Surrogate-model predictions

## o-HfO2 in Pca21, orthorhombic, N–Sn complex (N_{O}–Sn_{Hf})
ML-predicted HSE06 hybrid DFT results
remark: shallow levels aren't counted
transition level above valence band (+1/-1): 1.9 eV

## 4H-SiC, Cl–Sr complex (Cl_{C}–Sr_{C})
ML-HSE06 hybrid DFT results
binding energy (positive if they attract) (Cl_C(+1) + Sr_C(-2) → Cl_C–Sr_C(-1)): 1.53 eV